Estimated by a model fitted to DFT

| Compound | Method | Remark | Work of separation [J/m²] |
|---|---|---|---|
| Pm-3n Mo3Si(100) on P6/mmm YCo5(10-10) | ML-estimated r²SCAN+rVV10 | - | 4.8 |
| Co2Si-type Ni$_2$Ge (100) grown on cubic Mo$_3$Ga (110) | ML-estimated r²SCAN+rVV10 | - | 4.2 |
| Cmc21 MoP2(111) on P-3m1 NiTe2(0001) | ML-estimated r²SCAN+rVV10 | - | 0.9 |
| hexagonal YGa$_2$ (10$\bar{1}$1) grown on hexagonal SrP (10$\bar{1}$0) | ML-estimated r²SCAN+rVV10 | this method failed a lab check: work of separation | 1.5 |
| monoclinic MoO$_2$ (100) grown on rhombohedral RbErS$_2$ (10$\bar{1}$4) | ML-estimated r²SCAN+rVV10 | this method failed a lab check: work of separation | 0.9 |
| cubic TaIr$_3$ (100) grown on NaCl-type LiI (100) | ML-estimated r²SCAN+rVV10 | this method failed a lab check: work of separation | 0.9 |
| cubic CoGa (110) grown on anti-ThCr2Si2-type Gd$_2$BiO$_2$ (001) | ML-estimated r²SCAN+rVV10 | - | 2.4 |
| rhombohedral CdCl$_2$ (0001) grown on tetragonal TeO$_2$ (110) | ML-estimated r²SCAN+rVV10 | - | 0.2 |
| tetragonal TiAlN$_2$ (001) [rock salt (100)] grown on tetragonal TiH$_2$ (112) | ML-estimated r²SCAN+rVV10 | - | 2.3 |
| antifluorite Rh$_2$P (100) grown on hexagonal TaB$_2$ (0001) | ML-estimated r²SCAN+rVV10 | - | 6.1 |
| anti-ThCr2Si2-type Gd$_2$BiO$_2$ (001) grown on tetragonal NbRu (111) | ML-estimated r²SCAN+rVV10 | - | 3.2 |
| CrB-type TaB (010) grown on monoclinic CuAl (10$\bar{1}$) | ML-estimated r²SCAN+rVV10 | - | 4.1 |
| body-centered cubic W (110) grown on trirutile MgSb$_2$O$_6$ (001) | ML-estimated r²SCAN+rVV10 | this method failed a lab check: work of separation | 4.3 |
| orthorhombic Ru$_4$Si$_3$ (010) grown on SiO$_2$ (101) (P4$_1$2$_1$2) | ML-estimated r²SCAN+rVV10 | this method failed a lab check: work of separation | 2.2 |
| Li (110)/HfO$_2$ ($\bar{1}$11) (baddeleyite type) interface | ML-estimated r²SCAN+rVV10 | this method failed a lab check: a work of adhesion's change between two substrates | 1.3 |
| P-62m Pt2Ge(11-21) on P4/mmm PdHg(101) | ML-estimated r²SCAN+rVV10 | - | 2.5 |
| body-centered cubic V (100) grown on trigonal SrZn$_2$P$_2$ (0001) | ML-estimated r²SCAN+rVV10 | this method failed a lab check: work of separation | 2.8 |
| fcc Cu (100) grown on hexagonal ScB$_2$ (11$\bar{2}$0) | ML-estimated r²SCAN+rVV10 | - | 3.5 |
| cubic PtSn$_2$ (111) grown on Cu3Au-type NbIr$_3$ (111) | ML-estimated r²SCAN+rVV10 | - | 2.8 |
| cubic InP (110) grown on orthorhombic LaInO$_3$ (100) | ML-estimated r²SCAN+rVV10 | - | 1.3 |
| hexagonal close-packed Os (0001) grown on orthorhombic Mo$_2$C (111) | ML-estimated r²SCAN+rVV10 | - | 4.7 |
| trigonal SiTe$_2$ (10$\bar{1}$0) grown on monoclinic LaNbO$_4$ (22$\bar{1}$) | ML-estimated r²SCAN+rVV10 | this method failed a lab check: work of separation | 0.4 |
| Fm-3m ZrN(100) on I4/m Ta4N5(001) | ML-estimated r²SCAN+rVV10 | - | 2.5 |
| P6/mmm ZrB2(10-11) on Fm-3m Fe3Al(100) | ML-estimated r²SCAN+rVV10 | - | 5 |
| CuZn (110)/rutile-structured SnO$_2$ (100) interface | ML-estimated r²SCAN+rVV10 | this method failed a lab check: a work of adhesion's change between two substrates | 1.2 |
| Fm-3m Co2FeSi(110) on Pnma LaGaO3(001) | ML-estimated r²SCAN+rVV10 | this method failed a lab check: work of separation | 1.8 |
| Nowotny–Juza LiZnN (110) grown on cubic LaN (100) | ML-estimated r²SCAN+rVV10 | - | 1.2 |
| hexagonal MgB$_2$ (10$\bar{1}$0) grown on cubic LaPd$_3$ (111) | ML-estimated r²SCAN+rVV10 | - | 3.2 |
| orthorhombic CuSbS$_2$ (001) grown on hexagonal Si$_3$N$_4$ (10$\bar{1}$0) | ML-estimated r²SCAN+rVV10 | - | 1.4 |
| tetragonal FeGa$_3$ (001) grown on tetragonal SnO (001) | ML-estimated r²SCAN+rVV10 | - | 0.5 |
| cubic NbC (100) grown on B1 TbTe (100) | ML-estimated r²SCAN+rVV10 | - | 1.1 |
| bcc Cr (100) grown on tetragonal Ta$_2$Se (001) | ML-estimated r²SCAN+rVV10 | - | 1.2 |